Surrogate-model predictions

baddeleyite-type HfO2, interstitial Cr next to the Lu_Hf substitutional defect by ML-estimated HSE06 (remark: shallow levels aren't counted) => position of the -1/-2 level above the VBM 5.1 eV